cubic BaNbO3(110)/cubic GaN(110) junction by ML-r2SCAN+rVV10 → interface dipole -1.11 eV
As2H16C12SeS (P-3) by ML-r2SCAN+SOC → r2SCAN gap with the coupling 3.00 eV
Ca8PdIr2 (C2/m) by ML-r2SCAN → interband ε2 (5 eV) 3.42
Ni12Al3Sb (P-6m2) by ML-r2SCAN → resistivity times mean free path 20.8 ×10⁻¹⁶ Ω m²
Ta4MnZnGa9Cu12 (R-3m) by ML-OFR2 → volume 13.7 Å³ per atom
diamond-structured C(111)/Be(0001) interface by ML-r2SCAN+rVV10 (remark: this method failed a lab check) → work of adhesion (at most twice the metal's surface energy) 1.01 J/m²
CsGeF5 (Imma) by ML-r2SCAN → electron mass (along c) 0.68 m_e
Sc6MoO12 (R-3) by ML-DD-r2SCANH with spin-orbit coupling → excess of the least direct gap over the band gap by DD-r2SCANH 0.039 eV